- Y4Zn2In8Ge3Au3 (P3m1): ML-DFT (r2SCAN) √⟨v_F²⟩ 6.18 ×10⁵ m/s
- Y8Sn3S (R-3m): ML-r²SCAN+rVV10 √⟨v_F²⟩ 2.50 ×10⁵ m/s
- Sc2Cu3Pd6Au (P-1): ML-DFT (r2SCAN) √⟨v_F²⟩ 5.55 ×10⁵ m/s
- La3RhPd2ZnSn2 (Amm2): ML-DFT (r2SCAN) √⟨v_F²⟩ 3.29 ×10⁵ m/s
- YV13In3B16Ir4 (P-3m1): ML-DFT (r2SCAN) √⟨v_F²⟩ 2.54 ×10⁵ m/s
- SrGeP6 (P4/mmm): ML-DFT (r2SCAN) √⟨v_F²⟩ 4.18 ×10⁵ m/s
- Ba5SbPt3 (P4mm): ML-DFT (r2SCAN) √⟨v_F²⟩ 2.99 ×10⁵ m/s
- MgZn2Ga6 (C2/c): ML-DFT (r2SCAN) √⟨v_F²⟩ 8.5 ×10⁵ m/s
- GdCo4Al4 (Cmmm): ML-DFT (r2SCAN) √⟨v_F²⟩ 3.22 ×10⁵ m/s
- Au8In3Ga2 (C2/m): ML-DFT (r2SCAN) √⟨v_F²⟩ 9.0 ×10⁵ m/s
- Zr8Si2C7 (Imm2): ML-DFT (r2SCAN) √⟨v_F²⟩ 5.06 ×10⁵ m/s
- Zr3Rh2PdSn2Al (Amm2): ML-DFT (r2SCAN) √⟨v_F²⟩ 4.71 ×10⁵ m/s
- La6USb2Te3 (C2/m): ML-r²SCAN+rVV10 √⟨v_F²⟩ 3.25 ×10⁵ m/s
- Ba6RhZnAu (P21/m): ML-DFT (r2SCAN) √⟨v_F²⟩ 2.51 ×10⁵ m/s
- Ba2RhTe (P4/mmm): ML-r²SCAN+rVV10 √⟨v_F²⟩ 5.44 ×10⁵ m/s
- Ir3Ta2Ga3 (P63/mcm): ML-DFT (r2SCAN) √⟨v_F²⟩ 3.40 ×10⁵ m/s